Machine-learning estimates for materials that may not exist

ML-HSE06 + SOC run on junction between AlxGa1−xAs (x = 0.5) and CdS on a (001) GaAs substrate (remark: this method failed a lab check) finished: electron barrier from the first layer into the second = -1.09 eV
ML-HSE06 + SOC run on Al0.25Ga0.75As0.5P0.5/Al0.9375Ga0.0625As on In0.25Ga0.75As(001) (remark: this method failed a lab check) finished: electron barrier from the first layer into the second = -0.02 eV
ML-HSE06 + SOC run on In0.625Ga0.375As/Cd0.875Mg0.125S0.8125Te0.1875 on In0.375Al0.625As(001) (remark: this method failed a lab check) finished: electron barrier from the first layer into the second = 0.23 eV
ML-HSE06 + SOC run on junction between Al0.4375Ga0.5625As0.75P0.25 and AlxGa1−xAs (x = 0.75) on a (110) Ge substrate (remark: this method failed a lab check) finished: electron barrier from the first layer into the second = -0.09 eV
ML-HSE06 + SOC run on junction between Al0.9375Ga0.0625P0.25Sb0.75 and InxAl1−xAs (x = 0.75) on a (110) AlSb substrate (remark: this method failed a lab check) finished: electron barrier from the first layer into the second = -0.95 eV
ML-HSE06 + SOC run on Zn0.1875Cd0.8125Se/Zn0.5Cd0.5S0.9375Se0.0625 on InP(001) (remark: this method failed a lab check) finished: electron barrier from the first layer into the second = 0.37 eV
ML-HSE06 + SOC run on junction between InxGa1−xAs (x = 0.375) and Ge on a (001) GaAs substrate (remark: this method failed a lab check) finished: electron barrier from the first layer into the second = 0.30 eV
ML-HSE06 + SOC run on junction between GaAs and Al0.75Ga0.25As0.5625P0.4375 on a (001) InP substrate (remark: this method failed a lab check) finished: electron barrier from the first layer into the second = 0.25 eV
ML-HSE06 + SOC run on junction between CdxMg1−xTe (x = 0.5) and ZnTe on a (001) CdSe substrate (remark: this method failed a lab check) finished: electron barrier from the first layer into the second = 0.20 eV
ML-HSE06 + SOC run on junction between In0.75Al0.1875Ga0.0625As and HgxCd1−xS (x = 0.3125) on a (110) Hg0.3125Mg0.6875Se substrate (remark: this method failed a lab check) finished: electron barrier from the first layer into the second = -0.32 eV
ML-HSE06 + SOC run on junction between GaAs and Zn0.375Mg0.625S0.875Se0.125 on a (001) AlAs0.6875P0.3125 substrate (remark: this method failed a lab check) finished: electron barrier from the first layer into the second = 0.29 eV
ML-HSE06 + SOC run on junction between In0.1875Al0.6875Ga0.125As0.75Sb0.25 and AlxGa1−xAs (x = 0.75) on a (001) InP substrate (remark: this method failed a lab check) finished: electron barrier from the first layer into the second = -0.17 eV
ML-HSE06 + SOC run on junction between HgxZn1−xS (x = 0.3125) and Si1−xGex (x = 0.96875) on a (001) Si substrate (remark: this method failed a lab check) finished: electron barrier from the first layer into the second = 0.40 eV
ML-HSE06 + SOC run on junction between InxGa1−xP (x = 0.125) and GaAs0.25P0.6875Sb0.0625 on a (001) GaAs substrate (remark: this method failed a lab check) finished: electron barrier from the first layer into the second = 0.07 eV
ML-HSE06 + SOC run on junction between AlAs1−xSbx (x = 0.8125) and GaSb on a (001) In0.125Al0.875Sb substrate (remark: this method failed a lab check) finished: electron barrier from the first layer into the second = -0.41 eV
ML-HSE06 + SOC run on junction between Ge and AlP on a (001) GaAs substrate (remark: this method failed a lab check) finished: electron barrier from the first layer into the second = -0.44 eV
ML-HSE06 + SOC run on junction between In0.3125Al0.625Ga0.0625As0.625P0.375 and Al0.3125Ga0.6875As0.875P0.125 on a (110) Zn0.625Cd0.375S0.125Se0.875 substrate (remark: this method failed a lab check) finished: electron barrier from the first layer into the second = -0.25 eV
ML-HSE06 + SOC run on junction between Al0.5Ga0.5As0.25P0.75 and In0.25Al0.75As0.25P0.75 on a (001) GaAs0.25P0.75 substrate (remark: this method failed a lab check) finished: electron barrier from the first layer into the second = -0.20 eV
ML-HSE06 + SOC run on junction between In0.6875Ga0.3125As0.6875Sb0.3125 and InxAl1−xSb (x = 0.375) on a (001) In0.5Al0.5Sb substrate (remark: this method failed a lab check) finished: electron barrier from the first layer into the second = 1.32 eV
ML-HSE06 + SOC run on junction between In0.6875Al0.3125As0.875P0.125 and GaAs on a (110) GaP substrate (remark: this method failed a lab check) finished: electron barrier from the first layer into the second = 0.50 eV
ML-HSE06 + SOC run on junction between Si and In0.1875Al0.3125Ga0.5P on a (110) ZnSe substrate (remark: this method failed a lab check) finished: electron barrier from the first layer into the second = 0.51 eV
ML-HSE06 + SOC run on junction between InxAl1−xAs (x = 0.125) and Al0.875Ga0.125As0.875P0.125 on a (001) AlAs0.8125Sb0.1875 substrate (remark: this method failed a lab check) finished: electron barrier from the first layer into the second = -0.13 eV
ML-HSE06 + SOC run on junction between InAs1−xSbx (x = 0.1875) and AlxGa1−xSb (x = 0.75) on a (001) Cd0.3125Mg0.6875Se0.5Te0.5 substrate (remark: this method failed a lab check) finished: electron barrier from the first layer into the second = 1.40 eV
ML-HSE06 + SOC run on junction between Ge and In0.4375Al0.3125Ga0.25P on a (110) GaAs substrate (remark: this method failed a lab check) finished: electron barrier from the first layer into the second = 0.26 eV